Machine-learning estimates, not calculations

cubic Sc2O3 in Ia-3, aluminum atom occupying a scandium site paired with sulfur substituting for oxygen | estimated HSE06 (remark: shallow levels aren't counted) | E_C − ε(+4/+2): 4.15 eV
monoclinic ZrO2, C on O's site next to a vacancy of Zr | ML-predicted HSE06 (remark: shallow levels aren't counted) | ε(+4/+2) measured down from the conduction band edge: 3.13 eV